ML estimates for materials that may not exist

[ML-r2SCAN + SOC] Tl2HfSeS2 (Cm): CB spin splitting = 18.2 meV